Crystal, Space group, Functional, Remark, Result
K5AuO2Se, "P4/mmm, no. 123", ML-r²SCAN+U+rVV10, -, heat of formation -1.25 eV atom⁻¹
PbSe (100) [Fm-3m] with a ScNiSb (110) [F-43m] overlayer, -, ML-r²SCAN+rVV10 with HSE06 band edges, -, VBO (ScNiSb relative to PbSe) 0.68 eV
Sn (100)/TiO2-ended cubic perovskite-type BaTiO3 (001) interface, -, ML-r²SCAN+rVV10 with HSE06 band edges, -, φBn -0.04 eV
amorphous Sb34Si5Te61, -, ML-r²SCAN+D3, a learned potential made the glass, formation energy per atom (ΔEf) 0.00 eV atom⁻¹